# Approximate values from a learned model

compound  symmetry  system  method  median lifetime of heat-carrying phonons [ps]
Fr2NaSmF6  Fm-3m  at 300 K  ML-r²SCAN  7.4
EuBr2  P2_1/c  at 300 K  ML-r²SCAN+rVV10  5.7
GeI2  Pbca  at 300 K  ML-r²SCAN+rVV10  6.4
CuCrZrS4  P4122  at 300 K  ML-r²SCAN+rVV10  38.1
Mg2Mn3O8  P6_3mc  at 300 K  ML-r²SCAN+U  16.2
Cu3NbSe3S  R3m  at 300 K  ML-r²SCAN+rVV10  36.2
BaCu(TeO3)2  C2/c  at 300 K  ML-r²SCAN  6.1
CaNdAlO4  I4mm  at 300 K  ML-r²SCAN  6.8
KTl3I4Te2O12  C2/m  at 300 K  ML-r²SCAN  3.62
Cu2SrO3  Pmmn  at 300 K  ML-r²SCAN+U  7.7
La3CuFeSe7  P6_3  at 300 K  ML-r²SCAN  9.4
Rb3PrSi2O7  P6_3/mcm  at 300 K  ML-r²SCAN  4.4